Estimated by a model fitted to DFT

When a defect pair of Lu at the Ga position and Mn in an interstitial position (Lu<sub>Ga</sub>–Mn<sub>i</sub>) in hexagonal GaN is calculated with estimated hybrid DFT (HSE06), the binding energy ((Lu<sub>Ga</sub>–Mn<sub>i</sub>)<sup>+2</sup> from Lu<sub>Ga</sub><sup>0</sup> + Mn<sub>i</sub><sup>+2</sup>, positive if bound) is 0.25 eV.